Formula, Functional, Remark, Result
a-SiO2 with an Os metal gate, ML-r²SCAN, a learned potential made the glass; this method failed a lab check, gate electrode EWF 4.58 eV
"a-HfO2 with a Fe3Ir metal gate, with 4.5 interfacial O atoms per nm²", ML-r²SCAN, a learned potential made the glass, W_sep (unrelaxed) 2.76 J m-2